Machine-learning estimates, not calculations

Compound	Functional	Remark	Work of separation [J/m²]
CoAl(110) on top of TaN(101̄0) (P6̄m2)	estimated r2SCAN+rVV10	-	2.4
Pt₂Ge₃(201) on top of Pt₂Si(112)	estimated r2SCAN+rVV10	-	2.4
Ti₃AlC(100) on top of CoGe(001)	estimated r2SCAN+rVV10	-	3.8
LaRh(001) on top of BaB₂Se₆(001)	estimated r2SCAN+rVV10	this method failed a lab check: work of separation	1.9